Properties predicted by machine learning for possibly hypothetical materials (not calculations):

crystal	space group	theory	result
NPaSe	P4/nmm	ML-r2SCAN with spin–orbit coupling	valence-band spin-splitting coefficient α 0.0000 eV Å
Pd3FeAl2	P4mm	ML-r2SCAN	interband ε2 at 0.75 eV 40.3
Ag2Fr2S4U	C2/m	ML-r2SCAN+rVV10 shifted to the HSE06 gap	direct optical absorption onset E_onset at 1 μm⁻¹ 2.52 eV
AlGa3Sn4Sr2	P-4m2	ML-r2SCAN	unscreened Drude ħω_p 5.51 eV